Estimates, from a fitted model

Lu2ZrO5 is known to have a room-temperature ML-estimated enthalpy of formation of -3.82 eV per atom.